Surrogate-model predictions for materials that may not exist (not simulated directly):

When orthorhombic GaAgSe₂ is calculated with ML-HSE06, the estimated band gap is 1.6 eV.

We ran ML-HSE06 on SrGeS₂ (space group Pmn2₁) and found that its estimated band gap is 1.7 eV.

We ran ML-HSE06 on Co₈H₁₁N₅O₃ (space group P1̄) and found that its estimated band gap is 1.8 eV.

We ran ML-HSE06 on AlWTe₄ (space group Pmma) and found that its estimated band gap is 0.0 eV.

When CuBiCs₂Cl₆ (space group Fm3̄m) is calculated with ML-HSEsol, the estimated band gap is 2.0 eV.

We ran ML-HSE06 on Gd₃SiSe (space group Pnma) and found that its estimated band gap is 0.0 eV.

We ran ML-HSE06 on Ba2ZnBiAs (space group P21/m) and found that its estimated band gap is 0.7 eV.

When C6H6CoNO3Bi (space group Cmc21) is calculated with ML-HSE06, the estimated band gap is 3.8 eV.

When Pu₂CeNa₆I₆Cl₁₂ (space group Pm) is calculated with ML-HSE06, the estimated band gap is 1.3 eV.

We ran ML-HSE06 on CoCu₄Ge₂S₇ (space group C2) and found that its estimated band gap is 1.6 eV.

We ran ML-HSE06 on NiTeSe₃ (space group C2/m) and found that its estimated band gap is 0.0 eV.

We ran ML-HSE06 on Os₁₅H₁₁NO₃Se (space group P3̄) and found that its estimated band gap is 0.1 eV.

We ran ML-HSE06+D3 on Bi₆SO₁₂ (space group R3̄) and found that its estimated band gap is 3.4 eV.

When AgAsSe₃ (space group P2₁/c) is calculated with ML-HSE06, the estimated band gap is 1.5 eV.

We ran ML-HSE06 on AgCsSiSe₂S (space group P2₁/m) and found that its estimated band gap is 3.0 eV.

When NaMnSe₂O₈ (space group C2/m) is calculated with ML-HSE06, the estimated band gap is 3.1 eV.

When BiAu₇La₂ (space group P4̄m2) is calculated with ML-HSE06, the estimated band gap is 0.0 eV.

We ran ML-HSE06 on Bi₃AlO₆ (space group Cmc2₁) and found that its estimated band gap is 3.6 eV.

When W₁₂Cu₇In₄KO₄₆ (space group I4̄) is calculated with ML-HSE06, the estimated band gap is 2.1 eV.

We ran ML-HSE06 on Er₂Ag₂B₂TeO₁₀ (space group P2₁/c) (remark: 4f levels left out) and found that its estimated band gap is 3.4 eV.

We ran ML-HSE06 on IrSnMnO₆ (space group P3̄1c) and found that its estimated band gap is 0.2 eV.

When Mn2CoB4 (space group C2221) is calculated with ML-HSE06, the estimated band gap is 0.0 eV.

We ran ML-HSE06 on Sn₂IrCoTa₂ (space group Pm) and found that its estimated band gap is 1.5 eV.

We ran ML-DD-RSH-CAM with spin-orbit coupling on PdBaTeO₆ (space group P4₂nm) and found that its estimated band gap is 3.5 eV.

When MgBiAgCl₆ (space group P3̄1c) is calculated with ML-HSE06, the estimated band gap is 4.1 eV.

When Al₄Ga₃MgLi₇O₁₅ (space group C2/m) is calculated with ML-HSE06, the estimated band gap is 6.7 eV.

When Cu₂MgO₃ (space group Imm2) is calculated with ML-G0W0 with spin-orbit coupling, the estimated band gap is 2.2 eV.

We ran ML-HSE06 on Mg3(HoO3)(CO3)(OH) (space group P-1) (remark: 4f levels left out) and found that its estimated band gap is 6.4 eV.

We ran ML-DD-r2SCANH with spin-orbit coupling on ordered GaAs₀.₈₇₅P₀.₁₂₅ (space group F4̄3m) and found that its estimated band gap is 1.5 eV.

We ran ML-HSE06 on Ga₅AlBa₂Cs₄Te₁₅ (space group R3̄m) and found that its estimated band gap is 1.6 eV.

When Ca₆Ba₁₂Sb₆PN₅ (space group Pmm2) is calculated with ML-HSE06, the estimated band gap is 0.9 eV.

When Al₃TlP₄S₁₆ (space group P4̄) is calculated with ML-HSE06+D3, the estimated band gap is 2.6 eV.